Surrogate-model predictions

[ML-estimated r2SCAN+rVV10] Ti2AlN (0001) [P63/mmc] deposited on LaRu2 (111) [Fd-3m]: work of separation = 3.03 J/m²
[ML-estimated r2SCAN+rVV10] Ho (10-10) [P63/mmc] deposited on ZrSiSe (001) [P4/nmm]: work of separation = 1.75 J/m²
[ML-estimated r2SCAN+rVV10] KNdTe2 (10-14) [R-3m] deposited on BP (110) [F-43m]: work of separation = 0.78 J/m²
[ML-estimated r2SCAN+rVV10] HfRu (111) [Pm-3m] deposited on TaN (10-10) [P-62m]: work of separation = 4.34 J/m²
[ML-estimated r2SCAN+rVV10] Fm-3m LaSb(100) on P63/m Nb3Se4(10-10): work of separation = 1.05 J/m²
[ML-estimated r2SCAN+rVV10] SrCuAs (11-20) [P63/mmc] deposited on Ge2Sb2Te5 (0001) [P-3m1]: work of separation = 0.67 J/m²
[ML-estimated r2SCAN+rVV10] Ni3Si (100) [Pm-3m] deposited on Re (10-10) [P63/mmc]: work of separation = 5.45 J/m²
[ML-estimated r2SCAN+rVV10] BaAu2P4 (011) [Fddd] deposited on CdCl2 (0001) [R-3m]: work of separation = 0.24 J/m²